Machine-learning estimates, not calculations

The complex formed by interstitial C and interstitial Co in monoclinic HfO$_{2}$ in P2$_{1}$/c was studied in ML-HSE (remark: shallow levels aren't counted), where its (3+/2+) charge transition level below the CBM equals 3.16 eV.